Estimates, from a fitted model

For each compound: ML-estimated volume modulus [GPa]; ML-estimated linear thermal expansion coefficient [10⁻⁶/K]; ML-estimated maximum zone-centre phonon frequency [cm⁻¹]
RuVO₄ 170 7.1 804
tetragonal SrCoSi₃ [#107] 90 13.0 391
Ti3Zn3N 160 11.7 569
Y₂Mo₃.₉Te₀.₁O₁₅ 46 7.5 985
Cs2LaPd2O3F7 34 20.4 742
Tl2Zn3S4 40 15.5 350
Pr₀.₂Gd₀.₈B₀.₃₅Pd₃ 150 11.9 367
TiOsTl 130 10.2 276
BaMnH₉ 27 19.8 2015
Zr5P24 77 8.2 490
Si0.92Ge0.08Sb 38 11.5 417
Sr₃Hf₂Ni₂₅ 140 12.4 308
monoclinic bismuth diselenide (BiSe₂) [#12] 34 14.7 252
Rb₂SiSe₃ 16 29.3 494
Mg₆Si₃GeS₁₄ 57 11.9 570
diphosphorus pentasulfide (P₂S₅) 10 20.0 631
molybdenum monocarbide (MoC) 350 4.9 591
Ca2Mn6Sc6Pt3O29 190 8.1 737
Rb(FeSb₃)₄ 80 15.0 253
GdPdPb₄ 60 18.4 145
La₀.₉₄Er₀.₀₆B₅.₈₆ 170 6.0 1195
palladium dinitride (PdN₂) 130 7.2 1139
K₂Ca(GeO₃)₂ 63 12.8 847
Rb1.36Na0.64MgC2O6 52 21.9 1438
Cu0.95PPd0.94Pt0.06 140 13.9 376
monoclinic Cs₀.₀₅K₁.₉₅CoCl₄ [#14] 18 30.4 307
NdAgCu₄ 100 15.3 254
cesium tetrahydroaluminate (CsAlH₄) 9 29.6 1809
Cl₂₂Co₂K₆Mo₃ 18 27.5 372
NiPt₁₅ 290 9.4 200
Ca₂Fe 26 22.2 229
Cd(ClO3)2 [P212121] 20 34.7 1065